Within ML-r²SCAN, a (100)-oriented surface of CaGeO3 (space group Ibam, #72) (from the bulk band edges) is found to have a valence band maximum below the vacuum level of 7.3 eV. A (31-1)-oriented surface of Ba2GaLi5Se6 (space group C2/m, #12) was studied in ML-r2SCAN+rVV10, where its valence band maximum below the vacuum level equals 4.9 eV. Within ML-r2SCAN+rVV10, bilayer Li2Pd(OH)6 (remark: this method failed a lab check) is found to have an interlayer separation energy of 0.68 J/m^2. the InP0.9375As0.0625–ZnTe0.8125S0.1875 heterointerface on a (001) InAs substrate was studied in ML-HSE06 + SOC (remark: this method failed a lab check), where its conduction band discontinuity ΔEc (positive if higher in the second layer) equals 0.8 eV. Within ML-r²SCAN, In and Ag on each other's sites in Ag6AuIn2 (space group C2/m) (charge: 0) is found to have a formation energy of a close antisite pair of 0.2 eV. V5P9 (space group Cm, #8) was studied in ML-r²SCAN, where its shear modulus of elasticity equals 129 GPa. Within ML-r2SCAN+rVV10, the HfTe2 (0001) (P-3m1)/ZnSiAs2 (110) (I-42d) interface (remark: this method failed a lab check) is found to have a work of interfacial separation of 0.2 J/m^2. Within ML-r2SCAN+rVV10 with HSE06 band edges, Im-3m Ta(111) on R-3m RbYS2(10-14) (remark: this method failed a lab check) is found to have a ΦBn of 0.4 eV. Within ML-r2SCAN+rVV10, a (0001)-oriented surface of HfTi3S6 (space group R-3, #148) is found to have a surface energy σ of 0.9 J/m^2. Within ML-r²SCAN, Sr2Be4AgAu3 (space group Cm, #8) is found to have a predicted energy band gap of 0.0 eV. Within ML-r2SCAN+rVV10, K2NpSbI4Br6 (space group C2/m, #12) (300 K) is found to have a κ_lat without phonon-isotope scattering of 0.3 W/m·K. Ba3Sr3Sc4Te2O10 (space group R3, #146) was studied in ML-r²SCAN, where its effective mass of holes equals 0.9 m_0. Within ML-r2SCAN+rVV10, glassy Al29.3B10.9Ge3.5O34.3N22 (remark: a learned potential made the glass) is found to have a tensile modulus of 160 GPa. Within ML-HSE, InTa3N6 (space group Cmcm, #63) is found to have a ΔEf of -0.7 eV/atom. Within ML-r²SCAN, LaY2Ru9 (space group P4/mmm, #123) is found to have a ħω_p of 4.4 eV. Within ML-r²SCAN, the (111) surface of NbRhIr2 (space group P4/mmm) is found to have a surface energy σ of 2.8 J/m^2.